Neural-network predictions for materials that may not exist:

* (TaH3SH)Ta5·2H2O (space group P21/c): ML-HSE06+D3 predicted energy gap 0.00 eV
* ZrTeS4 (space group Pmn21): ML-hybrid DFT (HSE06) predicted energy gap 1.50 eV
* triclinic C18Se2F10 (space group P-1): ML-GW (G0W0 from HSE06) predicted energy gap 3.77 eV
* Co3O (space group P6322): ML-hybrid DFT (HSE06) predicted energy gap 0.00 eV
* Cr2CaNb4O8 (space group P-62m): ML-hybrid DFT (HSE06) predicted energy gap 0.68 eV
* trigonal YCuS2 (space group P3m1): ML-hybrid DFT (HSE06) predicted energy gap 2.36 eV
* (NH4)2PO2NH2S (space group P-1): ML-hybrid DFT (HSE06) predicted energy gap 5.30 eV
* tetragonal tungsten bronze K2LaNb5O15 (space group P4/mbm): ML-hybrid DFT (HSE06) predicted energy gap 3.34 eV
* monoclinic CaZnH4ClO6 (space group P2/m): ML-hybrid DFT (HSE06) predicted energy gap 4.35 eV
* MgCd3Ge4P8 (space group I-4): ML-DD-RSH-CAM with spin-orbit coupling predicted energy gap 1.98 eV
* tetragonal AgAlSiS4 (space group I-4): ML-G0W0 with spin-orbit coupling predicted energy gap 4.37 eV
* orthorhombic In2Te6As4S3 (space group Ama2): ML-hybrid DFT (HSE06) predicted energy gap 0.81 eV
* BaSeO4·2H2O (space group C2/c): ML-hybrid DFT (HSE06) predicted energy gap 6.26 eV
* triclinic AgVI3 (space group P1): ML-hybrid DFT (HSE06) predicted energy gap 3.16 eV
* Sm3NbO7 (space group Pnma): ML-hybrid DFT (HSE06) (remark: 4f levels left out) predicted energy gap 4.48 eV
* triclinic Ga15Sn8TaO32 (space group P1): ML-hybrid DFT (HSE06) predicted energy gap 1.79 eV